- Ta<sub>2</sub>O<sub>5</sub>(111)–NiAl(110) interface: ML-r2SCAN+rVV10 (remark: this method failed a lab check) work of interfacial separation per unit area 0.9 J m-2
- CoSi<sub>2</sub>(110)–TiAl(101) interface: ML-r2SCAN+rVV10 (remark: this method failed a lab check) work of interfacial separation per unit area 3.8 J m-2
- BaF<sub>2</sub>(110)–Fe(110) interface: ML-r2SCAN+rVV10 (remark: this method failed a lab check) work of interfacial separation per unit area 0.6 J m-2
- Ta-ended TaB<sub>2</sub>(0001)–Ru(0001) interface: ML-r2SCAN+rVV10 (remark: this method failed a lab check) work of interfacial separation per unit area 6.2 J m-2